Within ML-r2SCAN meta-GGA, Rh2NbSr in P4/mmm is found to have a width of the photon-energy range with hyperbolic dispersion of 0.000 eV.
Within ML-r2SCAN meta-GGA, Zn3Fe4YCa2 in P-4m2 is found to have a width of the photon-energy range with hyperbolic dispersion of 0.000 eV.
Within ML-r2SCAN meta-GGA, IrCu27Zr3Hf7Ca in Immm is found to have a width of the photon-energy range with hyperbolic dispersion of 0.000 eV.
CuNbSr2 in R3m was studied in ML-r2SCAN+rVV10, where its width of the photon-energy range with hyperbolic dispersion equals 0.000 eV.